ML-r2SCAN with HSE06 band edges predicts that a S atom occupying a F lattice site in trigonal BiB2O4F in No. 145 (remark: further charges may be stable) has an acceptor level (0/−1) above Ev of 2.31 eV.
ML-HSE06 predicts that a Mg atom occupying an Y lattice site in tetragonal YCuOSe in No. 129 (remark: further charges may be stable) has an acceptor level (0/−1) above Ev of 0.01 eV.
ML-DD-RSH-CAM predicts that Li on Sr's site in Sr2Zr3O8 in C2/m (remark: further charges may be stable) has an acceptor level (0/−1) above Ev of 2.26 eV.
ML-r2SCAN with HSE06 band edges gives C on O's site in Ca2HfO4 in Pbam (remark: further charges may be stable) an acceptor level (0/−1) above Ev of 3.00 eV.
ML-DD-RSH-CAM predicts that a Si atom occupying a Sb lattice site in monoclinic Sb2S3 in No. 12 (remark: further charges may be stable) has an acceptor level (0/−1) above Ev of 1.07 eV.
ML-HSE06 predicts that a F atom occupying an O lattice site in orthorhombic Ca2TiO4 in No. 62 (remark: further charges may be stable) has an acceptor level (0/−1) above Ev of 5.59 eV.
ML-HSE06 gives a Co atom occupying a Be lattice site in orthorhombic Be2AsN3 in No. 36 (remark: further charges may be stable) an acceptor level (0/−1) above Ev of 3.88 eV.
ML-HSE06 gives Zn on Ga's site in Ga3AlSb4 in P-43m (remark: further charges may be stable) an acceptor level (0/−1) above Ev of 0.01 eV.
ML-r2SCAN+rVV10 with HSE06 band edges gives a Pd atom occupying a Sr lattice site in cubic SrSe in No. 225 (remark: further charges may be stable) an acceptor level (0/−1) above Ev of 1.54 eV.
ML-HSE06 gives a Sb self-interstitial in tetragonal ScAlSb2 in No. 115 (remark: further charges may be stable) an acceptor level (0/−1) above Ev of 0.87 eV.
ML-r2SCAN+rVV10 with HSE06 band edges gives Li on Ca's site in Ba2CaTe3 in P-3m1 (remark: further charges may be stable) an acceptor level (0/−1) above Ev of 0.29 eV.
ML-r2SCAN with HSE06 band edges predicts that As vacancy in Cd2SiAs4 in Pnma (remark: further charges may be stable) has an acceptor level (0/−1) above Ev of 0.56 eV.
ML-r2SCAN with HSE06 band edges predicts that an Ag atom occupying a Zn lattice site in Ruddlesden-Popper K3Zn2F7 (remark: further charges may be stable) has an acceptor level (0/−1) above Ev of 2.98 eV.
ML-HSE06 gives a N-on-W antisite in hexagonal WN2 in No. 194 (remark: further charges may be stable) an acceptor level (0/−1) above Ev of 0.99 eV.
ML-HSE06 predicts that Ca on Ba's site in Ba3W2O9 in R-3c (remark: further charges may be stable) has an acceptor level (0/−1) above Ev of 4.59 eV.
ML-HSE06 gives an In atom occupying a Si lattice site in hexagonal MoSi2 in No. 180 (remark: further charges may be stable) an acceptor level (0/−1) above Ev of 0.00 eV.